## CoMnOSe (C2/m)
ML-r²SCAN results
bulk modulus K: 52 GPa